# Properties predicted by machine learning for materials that may not exist (not simulated directly)

ML-r2SCAN+rVV10 gives Sr9Y14Sb2Te28S5 [P-1] a phonon band center of 115 cm⁻¹.
ML-r2SCAN meta-GGA gives La9Y3Mo2O24 [Aem2, No. 39] a phonon band center of 304 cm⁻¹.